Estimates, from a fitted model

Columns: ML-estimated band gap [electronvolts]; ML-estimated thermal conductivity k [W/(m K)]; ML-estimated static dielectric constant; ML-estimated volume per atom [Å³]
Co3FeO4: 2.55, 6.6, 15.0, 9.9
PbPt0.3Zr0.7O3: 2.27, 1.55, 80, 13.9
In6AsS10: 2.13, 1.22, 16.7, 23
FeTeAs2: 0.38, 4.85, 27.0, 20
Sn0.99Pt0.01O2 (#136): 3.69, 89, 12.4, 11.8
K1.84Rb0.16Mg2Si2O7: 6.83, 2.32, 6.9, 13.2
Rb2AgP0.85Ta0.15S4: 2.53, 0.52, 7.5, 28
Mo2TeBr2: 1.47, 1.62, 9.8, 26